We used a machine-learned model to estimate what the named method would give for every value below; these are not calculations or measurements. Some random noise has been added.

What does surrogate r²SCAN give for the interface segregation energy (lowest-energy interface site minus semiconductor bulk site) of the Ta_i defect at the buried interface of palladium (fcc)-covered SiGe(110) (remark: an idealized interface)? -3.5 eV.
Property: best-site segregation energy; system: a single F interstitial at an interface site in the potassium (bcc)/silicon(111) stack (remark: an idealized interface); surrogate r²SCAN value: -3.7 eV.
With the surrogate HSE functional, the binding energy (positive if they attract) (between neutral defects) for a tungsten interstitial defect paired with a chromium interstitial defect in A-La₂O₃ works out to 1.82 eV.
Density functional theory with surrogate r²SCAN puts the interfacial segregation energy for niobium-germanium (A15) on silicon(100) with B substituting for Si at the interface (remark: an idealized interface) at -1.32 eV.
Surrogate HSE | the Zr_Si–Mg_Ge center in zinc-blende Si0.5Ge0.5 (atomically ordered alloy) | binding energy Eb (positive if bound) for neutral pair from neutral constituents | about 2.2 eV
Estimated segregation energy (dopant energy at the best interface site minus that inside the semiconductor) for As on a host lattice site at the junction of hafnium monosilicide and SiGe(100) (remark: an idealized interface) (surrogate r²SCAN): -1.4 eV.
The surrogate r2SCAN+rVV10 prediction for the relaxed work of adhesion of the ruthenium(0001)/tin dioxide (110) interface with an amount of F equivalent to 1/3 ML (remark: this method failed a lab check: a work of adhesion's change between two substrates) is 2.5 J m-2.
Estimated E$_{bind}$ for neutral pair from neutral constituents (> 0 is attractive) for the zinc–scandium complex (Zn$_\text{Si}$–Sc$_\text{i}$) in zinc blende Si$_{0.5}$Ge$_{0.5}$ (F$\bar{4}$3m, ordered alloy structure) (surrogate HSE): about 2.1 eV.
The short answer is that the surrogate r²SCAN segregation energy (final minus initial energy as the dopant leaves the semiconductor interior for the best interface site) for an interstitial C atom at the boundary between silicon(100) and a film of V<sub>2</sub>B<sub>3</sub> (remark: an idealized interface) is -3.16 eV.
System: YRh<sub>2</sub> on SiGe(100) with substitutional Ga on the Si site at the interface (remark: an idealized interface); functional: surrogate r²SCAN; minimum segregation energy (interface minus semiconductor interior, at the most favourable site): -0.48 eV.
In this work, the binding energy E$_{b}$ (neutral pair from neutral constituents, energy cost of separating the pair) for Bi on Ge's site next to interstitial Li in alpha-quartz GeO2 (P3121) at the surrogate HSE level is 1.9 eV.
Checked the surrogate r²SCAN interfacial segregation energy (energy at the preferred interface site, taking the semiconductor interior as zero) for the erbium monosilicide (CrB type)/germanium(110) interface with the Sb_Ge substitutional defect (remark: an idealized interface) and got -1.4 eV.
For reference, the surrogate HSE complex binding energy (positive = bound) for neutral pair from neutral constituents for the As_{Si}-V_{C} complex in 3C-SiC (F4̄3m) is about 1.9 eV.
Next is the F_i–W_i center in Ge, where surrogate HSE puts the binding energy (positive if they attract) (between neutral defects) at about 0.7 eV.
With the surrogate HSE functional, the complex binding energy (energy released on pairing) for neutral defects for a zinc–sodium defect pair (Zn_Ti–Na_Ti) in rutile (titanium dioxide) works out to -1.86 eV.
Surrogate HSE E_bind for neutral defects (positive means attraction) for a defect pair of H substituting for Ge and Zn substituting for Ge in zinc-blende SiGe (an ordered alloy): 1.23 eV.
Surrogate HSE predicts the pair binding energy (neutral defects, positive means attraction) for the (Pt_Si–Au_i) defect complex in zinc-blende Si0.5Ge0.5 (F-43m, an ordered alloy) to be 1.41 eV.
